Estimates for ideal, clean interfaces

{"compound": "cubic RbAu(100) on top of cubic AlP(110)", "method": "ML-estimated r2SCAN+rVV10", "work of separation [J/m²]": 1.1}
{"compound": "hexagonal Na3Sb(10-10) on top of monoclinic HfSe3(001)", "method": "ML-estimated r2SCAN+rVV10", "work of separation [J/m²]": 0.5}
{"compound": "Mn5Si3-type Ti5Si3(0001) on top of trigonal BaMg2Bi2(0001)", "method": "ML-estimated r2SCAN+rVV10", "remark": "this method failed a lab check: work of separation", "work of separation [J/m²]": 1.7}
{"compound": "orthorhombic InS(100) on top of β-Li3Sb(110)", "method": "ML-estimated r2SCAN+rVV10", "work of separation [J/m²]": 0.8}
{"compound": "Ru(0001) coating on MgWO4(−111) (wolframite type)", "method": "ML-estimated r2SCAN+rVV10", "remark": "this method failed a lab check: a work of adhesion's change between two substrates", "work of separation [J/m²]": 1.3}
{"compound": "cubic CoSi2(111) on top of hexagonal Re(10-11)", "method": "ML-estimated r2SCAN+rVV10", "work of separation [J/m²]": 4.7}
{"compound": "Al3Sc(111) on LaGaO3(120) (orthorhombic perovskite structure)", "method": "ML-estimated r2SCAN+rVV10", "remark": "this method failed a lab check: a work of adhesion's change between two substrates", "work of separation [J/m²]": 1.6}
{"compound": "rhombohedral Ni3Se2(10-11) on top of hexagonal MoC(10-11)", "method": "ML-estimated r2SCAN+rVV10", "work of separation [J/m²]": 2.3}
{"compound": "tetragonal Y2BiO2(001) on top of B1 LaBi(100)", "method": "ML-estimated r2SCAN+rVV10", "work of separation [J/m²]": 1.5}
{"compound": "D8m W5Si3(110) on top of face-centered cubic Pb(111)", "method": "ML-estimated r2SCAN+rVV10", "work of separation [J/m²]": 2.3}
{"compound": "cubic ZrRh3(110) on top of sillenite-type Bi12SiO20(110)", "method": "ML-estimated r2SCAN+rVV10", "remark": "this method failed a lab check: work of separation", "work of separation [J/m²]": 2.4}
{"compound": "cubic CuCl(110) on top of hexagonal LiO(10-12)", "method": "ML-estimated r2SCAN+rVV10", "work of separation [J/m²]": 0.4}
{"compound": "P63/mmc Hf(0001) on R-3m B6O(0001)", "method": "ML-estimated r2SCAN+rVV10", "remark": "this method failed a lab check: work of separation", "work of separation [J/m²]": 4.8}
{"compound": "body-centered cubic Li(110) on top of orthorhombic PdP2O6(010)", "method": "ML-estimated r2SCAN+rVV10", "remark": "this method failed a lab check: work of separation", "work of separation [J/m²]": 2}
{"compound": "fcc Cu(100) on top of hexagonal Nb5N6(10-10)", "method": "ML-estimated r2SCAN+rVV10", "work of separation [J/m²]": 3.4}
{"compound": "full-Heusler Co2FeAl(100) on top of tetragonal Bi2O2Se(112)", "method": "ML-estimated r2SCAN+rVV10", "remark": "this method failed a lab check: work of separation", "work of separation [J/m²]": 1.8}
{"compound": "Ag(001) coating on LiYF4(101) (scheelite type)", "method": "ML-estimated r2SCAN+rVV10", "remark": "this method failed a lab check: a work of adhesion's change between two substrates", "work of separation [J/m²]": 0.4}
{"compound": "face-centered cubic Au(111) on top of FeB-type ZrGe(010)", "method": "ML-estimated r2SCAN+rVV10", "work of separation [J/m²]": 2.6}
{"compound": "Cu3Au-type VIr3(111) on top of 1T-PtTe2(0001)", "method": "ML-estimated r2SCAN+rVV10", "work of separation [J/m²]": 2}
{"compound": "loellingite FeAs2(010) on top of tetragonal K2HgO2(110)", "method": "ML-estimated r2SCAN+rVV10", "work of separation [J/m²]": 0.4}
{"compound": "Cmce Ga(001) on I4/mmm Pt2Si(100)", "method": "ML-estimated r2SCAN+rVV10", "work of separation [J/m²]": 2.3}
{"compound": "corundum-type Cr2O3(0001) on top of rhombohedral AlF3(0001)", "method": "ML-estimated r2SCAN+rVV10", "work of separation [J/m²]": 1}
{"compound": "Im-3m W(100) on P6/mmm FeSn(10-10)", "method": "ML-estimated r2SCAN+rVV10", "work of separation [J/m²]": 3.4}
{"compound": "orthorhombic WTe2(001) on top of zircon-type YVO4(110)", "method": "ML-estimated r2SCAN+rVV10", "remark": "this method failed a lab check: work of separation", "work of separation [J/m²]": 0.3}
{"compound": "hexagonal TiSe(10-10) on top of ζ-Fe2N-type V2C(111)", "method": "ML-estimated r2SCAN+rVV10", "work of separation [J/m²]": 3.2}
{"compound": "tetragonal Sn(101) on top of cubic LaNi2(100)", "method": "ML-estimated r2SCAN+rVV10", "work of separation [J/m²]": 2.5}
{"compound": "face-centered cubic Rh(100) on top of rhombohedral KTbS2(10-14)", "method": "ML-estimated r2SCAN+rVV10", "remark": "this method failed a lab check: work of separation", "work of separation [J/m²]": 1.9}
{"compound": "Cmce Ga(100) on P4/nmm CuMnAs(001)", "method": "ML-estimated r2SCAN+rVV10", "work of separation [J/m²]": 2.4}
{"compound": "cubic SrCl2(110) on top of cubic Si(110)", "method": "ML-estimated r2SCAN+rVV10", "work of separation [J/m²]": 0.4}
{"compound": "Ni(111) coating on Sr-ended SrZrO3(101) (orthorhombic perovskite type)", "method": "ML-estimated r2SCAN+rVV10", "remark": "this method failed a lab check: a work of adhesion's change between two substrates", "work of separation [J/m²]": 1.4}
{"compound": "Bi(0001) coating on Al-ended Ti2AlN(0001) (211 MAX type)", "method": "ML-estimated r2SCAN+rVV10", "remark": "this method has passed no lab check, and failed one on pairs that react", "work of separation [J/m²]": 0.7}
{"compound": "defect chalcopyrite ZnAl2Te4(100) on top of rhombohedral LaCuO2(01-12)", "method": "ML-estimated r2SCAN+rVV10", "work of separation [J/m²]": 0.3}